crystal; theory; remark; electron barrier from the first layer into the second [eV]
interface of LaInO₃ with BaSnO₃ grown on AgNbO₃(001); an ML model of a dielectric-dependent hybrid + SOC; this method failed a lab check; -2.2
interface of Sr₀.₅Pb₀.₅SnO₃ with SrZrO₃ grown on GdScO₃(001); an ML model of a dielectric-dependent hybrid + SOC; this method failed a lab check; 1.5
interface of PbHf₀.₇₅Ti₀.₂₅O₃ with Ba₀.₅Sr₀.₅TiO₃ grown on Ba₀.₅Sr₀.₅TiO₃(001); an ML model of a dielectric-dependent hybrid + SOC; this method failed a lab check; -0.5
interface of SrZrO₃ with Sr₀.₅Ca₀.₅Zr₀.₇₅Ti₀.₂₅O₃ grown on BaZr₀.₇₅Hf₀.₂₅O₃(001); an ML model of a dielectric-dependent hybrid + SOC; this method failed a lab check; -1.1
interface of LaAlO₃ with PbZr₀.₂₅Ge₀.₇₅O₃ grown on SmInO₃(001); an ML model of a dielectric-dependent hybrid + SOC; this method failed a lab check; -1.3
KTa0.5Nb0.5O3/SrZrO3 on CaHfO3(001); an ML model of a dielectric-dependent hybrid + SOC; this method failed a lab check; 2.2
interface of PbSn₀.₅Ti₀.₅O₃ with Sr₀.₅Pb₀.₅Zr₀.₇₅Ti₀.₂₅O₃ grown on K₀.₅Ag₀.₅TaO₃(001); an ML model of a dielectric-dependent hybrid + SOC; this method failed a lab check; 0.4
interface of SrHfO₃ with PbZr₀.₂₅Ge₀.₇₅O₃ grown on PbHf₀.₅Ti₀.₅O₃(001); an ML model of a dielectric-dependent hybrid + SOC; this method failed a lab check; -2.1